# Machine-learning estimates for real and hypothetical materials (not simulated directly)

With ML-r²SCAN+rVV10, we obtain for amorphous Ti40Nb32Co28 oxide (remark: a learned potential made the glass) a formation energy relative to the pure elements of -2.8 eV atom⁻¹.

Calculations on amorphous In–Se (38 at.% In and 62 at.% Se) with ML-r²SCAN+rVV10 (remark: a learned potential made the glass) yield a formation energy relative to the pure elements of -0.6 eV atom⁻¹.

Calculations on amorphous Ge–As–Sb–S (37 at.% Ge, 18 at.% As, 39 at.% Sb and 6 at.% S) with ML-r²SCAN+rVV10 (remark: a learned potential made the glass) yield a formation energy relative to the pure elements of 0.1 eV atom⁻¹.

With ML-r²SCAN+rVV10, we obtain for amorphous HfMgZrOx (Hf:Mg:Zr = 70:22:8) (remark: a learned potential made the glass) a formation energy relative to the pure elements of -3.6 eV atom⁻¹.

With ML-r²SCAN+rVV10, we obtain for amorphous zirconium hafnium boron oxide (Hf/(Zr+Hf+B) = 0.16, B/(Zr+Hf+B) = 0.06) (remark: a learned potential made the glass) a formation energy relative to the pure elements of -3.6 eV atom⁻¹.

Calculations on amorphous Ge37Sn38Se25 with ML-r²SCAN+rVV10 (remark: a learned potential made the glass) yield a formation energy relative to the pure elements of 0.0 eV atom⁻¹.

With ML-r²SCAN+rVV10, we obtain for amorphous AlSiBOx (Al:Si:B = 55:42:3) (remark: a learned potential made the glass) a formation energy relative to the pure elements of -3.1 eV atom⁻¹.

Calculations on amorphous Ir–Nb–Zr–Cu (28 at.% Ir, 28 at.% Nb, 26 at.% Zr and 18 at.% Cu) with ML-DFT-r2SCAN (remark: a learned potential made the glass) yield a formation energy relative to the pure elements of -0.3 eV atom⁻¹.

With ML-r²SCAN+rVV10, we obtain for amorphous Si0.244C0.667N0.089:H (10 at.% H, 2.221 g/cm3) (remark: a learned potential made the glass) a formation energy relative to the pure elements of 0.2 eV atom⁻¹.

Calculations on amorphous Hf72Mg19Mo9 with ML-DFT-r2SCAN (remark: a learned potential made the glass) yield a formation energy relative to the pure elements of 0.2 eV atom⁻¹.

With ML-r²SCAN+rVV10, we obtain for amorphous tantalum scandium hafnium oxide (Sc/(Ta+Sc+Hf) = 0.1, Hf/(Ta+Sc+Hf) = 0.03) (remark: a learned potential made the glass) a formation energy relative to the pure elements of -3.1 eV atom⁻¹.

Calculations on amorphous Y51Ag32Zr17 with ML-DFT-r2SCAN (remark: a learned potential made the glass) yield a formation energy relative to the pure elements of -0.1 eV atom⁻¹.

With ML-r²SCAN+rVV10, we obtain for amorphous Mo–B (95 at.% Mo and 5 at.% B, 2.444 g/cm3) (remark: a learned potential made the glass) a formation energy relative to the pure elements of 0.4 eV atom⁻¹.

With ML-r²SCAN+rVV10, we obtain for amorphous Zn17Sn20As63 (remark: a learned potential made the glass) a formation energy relative to the pure elements of -0.1 eV atom⁻¹.

Calculations on amorphous W–Nb (76 at.% W and 24 at.% Nb) with ML-DFT-r2SCAN (remark: a learned potential made the glass) yield a formation energy relative to the pure elements of 0.4 eV atom⁻¹.

With ML-r²SCAN+rVV10, we obtain for amorphous Si-B-Ba-O-N (cation ratio Si:B:Ba = 80:11:9, N/(N+O) = 0.71) (remark: a learned potential made the glass) a formation energy relative to the pure elements of -1.6 eV atom⁻¹.

With ML-r²SCAN+rVV10, we obtain for amorphous LaAlZrOx (La:Al:Zr = 61:35:4) (remark: a learned potential made the glass) a formation energy relative to the pure elements of -3.6 eV atom⁻¹.

With ML-r²SCAN+rVV10, we obtain for amorphous Si89Cu11 oxynitride with 15% N (remark: a learned potential made the glass) a formation energy relative to the pure elements of -2.5 eV atom⁻¹.

With ML-r²SCAN+rVV10, we obtain for amorphous Si–O (91 at.% Si and 9 at.% O, 2.528 g/cm3) (remark: a learned potential made the glass) a formation energy relative to the pure elements of -0.1 eV atom⁻¹.

With ML-r²SCAN+rVV10, we obtain for amorphous As–Te–Se (14 at.% As, 2 at.% Te and 84 at.% Se) (remark: a learned potential made the glass) a formation energy relative to the pure elements of 0.1 eV atom⁻¹.

Calculations on amorphous silicon zirconium oxide (Zr/(Si+Zr) = 0.42) with ML-r²SCAN+rVV10 (remark: a learned potential made the glass) yield a formation energy relative to the pure elements of -3.2 eV atom⁻¹.

With ML-r²SCAN+rVV10, we obtain for amorphous Ta58Al42 oxide (remark: a learned potential made the glass) a formation energy relative to the pure elements of -3.1 eV atom⁻¹.

Calculations on amorphous Zn81In13Sn6 oxide with ML-r²SCAN+rVV10 (remark: a learned potential made the glass) yield a formation energy relative to the pure elements of -1.6 eV atom⁻¹.

Calculations on amorphous Hf59Ti35Mg6 oxide with ML-r²SCAN+rVV10 (remark: a learned potential made the glass) yield a formation energy relative to the pure elements of -3.6 eV atom⁻¹.